| Formula | Symmetry | Case | Method | Remark | Transition level above valence band (+1/0) [eV] |
|---|---|---|---|---|---|
| orthorhombic MgGeN$_2$ | #33 | carbon-on-nitrogen substitution | ML-r2SCAN with HSE06 band edges | further charges may be stable | 0.6 |
| tetragonal FeNbO$_4$ | #88 | niobium antisite on the iron site | ML-HSE06 | further charges may be stable | 3.3 |
| hexagonal AlSb | #186 | antimony antisite on the aluminum site | ML-HSE06 | further charges may be stable | 0.8 |
| monoclinic Ge$_5$Si$_{11}$ | #8 | antimony-on-germanium substitution | ML-r2SCAN with HSE06 band edges | further charges may be stable | 1.0 |
| monoclinic Lu$_2$Se$_3$ | #12 | fluorine-on-selenium substitution | ML-HSE06 | further charges may be stable | 1.9 |
| monoclinic HfO$_2$ | #14 | fluorine-on-oxygen substitution | ML-HSE06 | further charges may be stable | 5.4 |
| trigonal SrCa(CO$_3$)$_2$ | #150 | oxygen-site vacancy | ML-HSE06 | further charges may be stable | 2.6 |
| Sr2SnSe4 | Ama2 | Ni on Sn's site | ML-HSE06 | further charges may be stable | 0.4 |